A fitted model's guesses for materials that may not exist (not calculations)

Q: What does ML-r²SCAN give for amorphous Zr$_{0.63}$Fe$_{0.26}$Hf$_{0.11}$ (remark: a learned potential made the glass)?
A: The density ρ is 7.7 g/cm^3.